Approximate values: calculated results with some random noise added.

Method: approximate r²SCAN; property: binding energy (positive if they attract) (Be_C(0) + Be_C(+1) → Be_C–Be_C(+1)); structure: a complex of substitutional beryllium and substitutional beryllium in carbon (C) (Fd-3m, cubic); value: 3.05 eV.
Density functional theory with approximate r²SCAN puts the binding energy (positive if they attract) (Hf_Ga(+1) + Si_Ga(+1) → Hf_Ga–Si_Ga(+2)) for a complex of hafnium replacing gallium and silicon replacing gallium in monoclinic gallium oxide at -0.11 eV.
The binding energy (positive if they attract) (Cl_O(+1) + v_O(0) → Cl_O–v_O(+1)) obtained with approximate r²SCAN for a complex of chlorine replacing oxygen and an oxygen monovacancy in m-zirconia is 0.33 eV.
Property: binding energy (positive if they attract) (F_O(-1) + F_O(+1) → F_O–F_O(0)); system: a complex of fluorine replacing oxygen and fluorine replacing oxygen in zircon-type ZrSiO4 (remark: F_O–F_O(0) has rearranged away from the named sites; the host may rearrange around F_O–F_O(0); the host may rearrange around F_O(-1)); approximate r²SCAN value: 0.85 eV.
This section concerns a complex of calcium replacing hafnium and silicon replacing hafnium in monoclinic hafnium oxide (P21/c, monoclinic) (remark: some electrons of Ca_Hf–Si_Hf(-4) may be the host's own; Ca_Hf–Si_Hf(-4) may not be converged; some electrons of Si_Hf(-2) may be the host's own), whose binding energy (positive if they attract) (Ca_Hf(-2) + Si_Hf(-2) → Ca_Hf–Si_Hf(-4)) in approximate PBE0 is about -0.21 eV.
For Nb on W's site next to a vacancy of Se in 2H-WSe2 (P63/mmc), the binding energy (positive if they attract) (Fermi level at mid-gap) at the approximate HSE level of theory is about -0.03 eV.
When a complex of hafnium replacing aluminum and a lanthanum monovacancy in rhombohedral lanthanum aluminate (R-3c, rhombohedral) (remark: the host may rearrange around Hf_Al–v_La(+2); a lower state of Hf_Al–v_La(+2) may be missing) is treated with approximate HSE, the binding energy (positive if they attract) (Fermi level at the valence band's top) is about 0.32 eV.
Density functional theory with approximate HSE puts the binding energy (positive if they attract) (Fermi level at the valence band's top) for a complex of silver replacing cadmium and a hydrogen interstitial in cubic cadmium telluride at about 0.3 eV.
The approximate PBE0 result for the binding energy (positive if they attract) (C_O(-2) + Zr_Ga(+1) → C_O–Zr_Ga(-1)) of C on O's site next to Zr on Ga's site in β-Ga2O3 (C2/m) is about 0.61 eV.
Applied to a complex of sulfur replacing oxygen and an oxygen self-interstitial in monoclinic hafnium oxide, approximate HSE gives the binding energy (positive if they attract) (Fermi level at the conduction band's bottom) as about 0.18 eV.
The approximate HSE binding energy (positive if they attract) (Fermi level at the valence band's top) for S on N's site next to Zn on Al's site in wurtzite AlN (P63mc) is about 0.59 eV.
